# Values estimated by a neural network for real and hypothetical materials

* GeAsOF7 in Amm2: ML-HSE06 hybrid DFT estimated VBM–CBM gap 6.30 eV
* K$_{6}$TeCl$_{4}$ in Cmcm: ML-HSE06 hybrid DFT estimated VBM–CBM gap 2.51 eV
* GaSc$_{2}$Te in Cmcm: ML-HSE06 hybrid DFT estimated VBM–CBM gap 0.00 eV
* C$_{15}$H$_{19}$IO$_{2}$ in P-1: ML-HSE06 hybrid DFT estimated VBM–CBM gap 4.32 eV
* ordered spinel Mn$_{3}$MgLi$_{2}$O$_{8}$: ML-HSE06 hybrid DFT estimated VBM–CBM gap 3.79 eV
* NiGeTe2 in I-42d: ML-HSE06 hybrid DFT estimated VBM–CBM gap 0.00 eV
* IrHfTiO$_{6}$ in P-31c: ML-HSE06 hybrid DFT estimated VBM–CBM gap 0.80 eV
* LaF$_{3}$ in Fm-3m: ML-HSE06 hybrid DFT estimated VBM–CBM gap 9.21 eV
* InSc$_{3}$Rb$_{4}$S$_{8}$ in P2$_{1}$2$_{1}$2$_{1}$: ML-HSE06 hybrid DFT estimated VBM–CBM gap 3.13 eV
* La2Ti3O9 in P2/m: ML-HSE06 hybrid DFT estimated VBM–CBM gap 3.66 eV
* Cu$_{2}$CeLiBr$_{4}$ in I-42m: ML-HSE06 hybrid DFT estimated VBM–CBM gap 3.21 eV
* O14H10N4S2 in P21/c: ML-HSE06 hybrid DFT estimated VBM–CBM gap 4.83 eV
* AlMg$_{3}$Se in Pm-3m: ML-HSE06 hybrid DFT estimated VBM–CBM gap 0.00 eV
* Sr$_{5}$B$_{3}$O$_{9}$Cl in C222$_{1}$: ML-PBE0 estimated VBM–CBM gap 6.35 eV
* CdK$_{2}$SiTe$_{4}$ in C2: ML-DD-r²SCANH with spin-orbit coupling estimated VBM–CBM gap 2.48 eV
* Bi2CoZnO8 in Cmmm: ML-HSE06 hybrid DFT estimated VBM–CBM gap 0.14 eV
* AgYGe in P-62m: ML-HSE06 hybrid DFT estimated VBM–CBM gap 0.00 eV
* Hg$_{3}$SeS$_{2}$ in P-62m: ML-HSE06 hybrid DFT estimated VBM–CBM gap 0.11 eV
* La$_{2}$Au$_{4}$Pt$_{3}$ in P-62m: ML-HSE06 hybrid DFT estimated VBM–CBM gap 0.00 eV
* Tl3RuBi7 in C2: ML-HSE06 hybrid DFT estimated VBM–CBM gap 0.00 eV
* Li2Si6W5O27 in C2: ML-HSE06 hybrid DFT estimated VBM–CBM gap 1.49 eV
* TeSe3O9 in Cc: ML-DD-RSH-CAM with spin-orbit coupling estimated VBM–CBM gap 5.12 eV
* PtCuIn$_{4}$Ba$_{2}$O$_{10}$ in P1: ML-HSE06 hybrid DFT estimated VBM–CBM gap 2.40 eV
* SnPdCa$_{2}$O$_{6}$ in P2$_{1}$/c: ML-HSE06 hybrid DFT estimated VBM–CBM gap 2.48 eV
* KFe(PoO$_{4}$)F·2H$_{2}$O in P2$_{1}$/m: ML-HSE06 hybrid DFT estimated VBM–CBM gap 2.85 eV
* Sb$_{10}$C$_{6}$S$_{6}$I$_{3}$F$_{3}$ in P3m1: ML-HSE06 hybrid DFT estimated VBM–CBM gap 0.96 eV
* Tm$_{2}$Sm$_{4}$Sr$_{4}$Ba$_{2}$O$_{15}$ in Pmn2$_{1}$: ML-G0W0 with spin-orbit coupling (remark: 4f levels left out) estimated VBM–CBM gap 5.36 eV
* Mg4Be6W3Ru7N20 in Pm: ML-HSE06 hybrid DFT estimated VBM–CBM gap 0.15 eV
* LaCa$_{2}$Na$_{5}$N$_{2}$ in P-3m1: ML-HSE06 hybrid DFT estimated VBM–CBM gap 0.00 eV
* CuLaBaSe$_{3}$ in Cmcm: ML-HSE06 hybrid DFT estimated VBM–CBM gap 1.96 eV
* PdPt4Se8 in P-4: ML-HSE06 hybrid DFT estimated VBM–CBM gap 0.13 eV
* Ag$_{3}$Ta$_{3}$Se$_{10}$ in P-3: ML-HSE06 hybrid DFT estimated VBM–CBM gap 0.00 eV